Estimates for ideal, clean interfaces

With ML-predicted r²SCAN+rVV10, we obtain for the TmAu (110)/Au (111) interface an interfacial work of separation of 2.79 J/m^2.

With ML-predicted r²SCAN+rVV10, we obtain for Pm-3m HfRu(111) on P4/mmm CuAu(110) an interfacial work of separation of 3.61 J/m^2.